Surrogate-model predictions for real and hypothetical materials (not calculations)

ML-HSE06 predicts that AgV5MnS8 [No. 2] has an estimated band gap of 1.2 eV. ML-HSE06 gives CsRhNbF6 [P-31c] an estimated band gap of 2.0 eV. ML-HSE06 gives Zn3BaF9 [No. 191] an estimated band gap of 0.0 eV. ML-HSE06 gives BeI2O8 [No. 14] an estimated band gap of 3.7 eV. ML-HSE06 predicts that C21H14N2O3 [P21] has an estimated band gap of 3.1 eV. ML-HSE06 predicts that YLuTe3 [No. 2] has an estimated band gap of 1.2 eV. ML-HSE06+D3 gives Ga4CdSb4S [No. 160] an estimated band gap of 0.8 eV. ML-HSE06 predicts that HgCdSCl [No. 55] has an estimated band gap of 2.8 eV. ML-HSE06 predicts that SnCe3NaS7 [No. 173] has an estimated band gap of 3.1 eV. ML-HSE06 gives Sc5Tm2TeS6 [No. 123] (remark: 4f levels left out) an estimated band gap of 0.0 eV. ML-HSE06 gives ZrCa2Se4 [No. 148] an estimated band gap of 2.2 eV. ML-HSE06 gives IrAgRb2Br6 [No. 164] an estimated band gap of 2.7 eV. ML-HSE06 predicts that Mn2CrLa6S14 [No. 1] has an estimated band gap of 1.1 eV. ML-HSE06 predicts that CuLi2P [No. 216] has an estimated band gap of 1.3 eV. ML-G0W0 with spin-orbit coupling predicts that Mg3ZnTe4 [C2/c] has an estimated band gap of 3.2 eV. ML-GW (G₀W₀@r2SCAN) predicts that AlScDy2O6 [No. 14] (remark: 4f levels left out) has an estimated band gap of 7.5 eV. ML-HSE06 predicts that Pb2Mn3Mg5Rb10Se8S12 [No. 156] has an estimated band gap of 0.3 eV. ML-HSE06 predicts that Sn3Se2Sb6 [R-3m] has an estimated band gap of 0.0 eV. ML-HSE06 gives Ge12H12BN8O4PbRe [No. 2] an estimated band gap of 2.5 eV. ML-HSE06 gives Cs2CuGaAt6 [P-1] an estimated band gap of 1.4 eV. ML-HSE06 gives cubic perovskite MgCsF3 an estimated band gap of 9.1 eV. ML-HSE06 predicts that AuCu3S2 [No. 204] has an estimated band gap of 1.4 eV. ML-HSEsol gives Lu5Si3Sn6N17 [No. 8] an estimated band gap of 2.5 eV. ML-HSE06 predicts that C7H8N2OCr2 [No. 2] has an estimated band gap of 3.4 eV. ML-HSE06 predicts that MoPt3 [No. 225] has an estimated band gap of 0.0 eV. ML-GW (G₀W₀@r2SCAN) predicts that CaDyScGa12Se18 [P-1] (remark: 4f levels left out) has an estimated band gap of 2.4 eV. ML-HSE06 gives C10H6N2O6Re2 [No. 11] an estimated band gap of 3.0 eV. ML-HSE06 gives CaLi2Br4 [No. 65] an estimated band gap of 5.9 eV. ML-DD-RSH-CAM with spin-orbit coupling gives Al2HoYO6 [No. 26] (remark: 4f levels left out) an estimated band gap of 8.8 eV. ML-HSE06 gives BiGeTaO6 [No. 2] an estimated band gap of 4.2 eV. ML-HSE06 predicts that SrCuSbS3 [Pmn21] has an estimated band gap of 2.0 eV. ML-HSE06 with spin-orbit coupling gives Er2CaS4 [No. 62] (remark: 4f levels left out) an estimated band gap of 2.4 eV.